Neural-network predictions for real and hypothetical materials (not calculations).

With ML-r²SCAN+rVV10, we obtain for a-Hf0.75Al0.25O1.411N0.31 (remark: a learned potential made the glass) a formation energy of -3.23 eV/atom.

With ML-r²SCAN+rVV10, we obtain for amorphous 65SrO-32GeO2-3SiO2 (mol%) (remark: a learned potential made the glass) a formation energy of -2.74 eV/atom.

With ML-r²SCAN+rVV10, we obtain for amorphous 76.1HfO2-8.7Al2O3-7.6SiO2-7.6ZrO2 (mol%) (remark: a learned potential made the glass) a formation energy of -3.60 eV/atom.

Calculations on amorphous 41.1ZnO-14.3In2O3-27.4SnO2-17.1ZrO2 (mol%) with ML-r²SCAN+rVV10 (remark: a learned potential made the glass) yield a formation energy of -2.03 eV/atom.

With ML-r²SCAN+rVV10, we obtain for amorphous Ga55C26Ir19 oxide (remark: a learned potential made the glass) a formation energy of -1.96 eV/atom.

With ML-r²SCAN+rVV10, we obtain for amorphous B49Si38Ba13 oxynitride with 24% N (remark: a learned potential made the glass) a formation energy of -2.36 eV/atom.

Calculations on amorphous 61ZnO·13In2O3·26SnO2 with ML-r²SCAN+rVV10 (remark: a learned potential made the glass) yield a formation energy of -1.67 eV/atom.

Calculations on amorphous Si63Ta21Al16 oxynitride with 20% N with ML-r²SCAN+rVV10 (remark: a learned potential made the glass) yield a formation energy of -2.56 eV/atom.

Calculations on Fe70Zr14Si10Cu6 metallic glass with ML-r²SCAN (remark: a learned potential made the glass) yield a formation energy of -0.02 eV/atom.

Calculations on a-Ge31Sb27Te42 with ML-r²SCAN+rVV10 (remark: a learned potential made the glass) yield a formation energy of 0.08 eV/atom.

Calculations on amorphous Ge7Se79Te14 with ML-r²SCAN+rVV10 (remark: a learned potential made the glass) yield a formation energy of 0.04 eV/atom.

Calculations on a-Sn6Ge10Te84 with ML-r²SCAN+rVV10 (remark: a learned potential made the glass) yield a formation energy of 0.08 eV/atom.

With ML-r²SCAN+rVV10, we obtain for a-Si69N4H27 (mass density 2.162 g cm⁻³) (remark: a learned potential made the glass) a formation energy of 0.15 eV/atom.

With ML-r²SCAN+rVV10, we obtain for a-Zr0.52Y0.3Al0.18O1.032N0.486 (remark: a learned potential made the glass) a formation energy of -2.97 eV/atom.

Calculations on amorphous 79.8TiO2-16.6MgO-3.6Y2O3 (mol%) with ML-r²SCAN+rVV10 (remark: a learned potential made the glass) yield a formation energy of -3.33 eV/atom.

With ML-r²SCAN+rVV10, we obtain for amorphous Te62Bi34Zr4 oxide (remark: a learned potential made the glass) a formation energy of -1.29 eV/atom.

Calculations on amorphous 63.5HfO2-19.8Al2O3-16.8TiO2 (mol%) with ML-r²SCAN+rVV10 (remark: a learned potential made the glass) yield a formation energy of -3.53 eV/atom.

With ML-r²SCAN+rVV10, we obtain for amorphous 38.6ZnO-13.6In2O3-25SnO2-22.7ZrO2 (mol%) (remark: a learned potential made the glass) a formation energy of -2.14 eV/atom.

Calculations on amorphous Co73B13Nb14 with ML-r²SCAN (remark: a learned potential made the glass) yield a formation energy of 0.03 eV/atom.

With ML-r²SCAN+rVV10, we obtain for amorphous 40ZnO-40SnO2-20GeO2 (mol%) (remark: a learned potential made the glass) a formation energy of -1.69 eV/atom.

With ML-r²SCAN+rVV10, we obtain for amorphous P23Ag10Te21S46 (remark: a learned potential made the glass) a formation energy of -0.04 eV/atom.

With ML-r²SCAN+rVV10, we obtain for amorphous 65.6ZnO-23.3ZrO2-11.1P2O5 (mol%) (remark: a learned potential made the glass) a formation energy of -2.39 eV/atom.

With ML-r²SCAN+rVV10, we obtain for a-Si23C46N14H17 (mass density 2.438 g cm⁻³) (remark: a learned potential made the glass) a formation energy of 0.00 eV/atom.

With ML-r²SCAN+rVV10, we obtain for amorphous Ba81Hf19 oxide (remark: a learned potential made the glass) a formation energy of -3.12 eV/atom.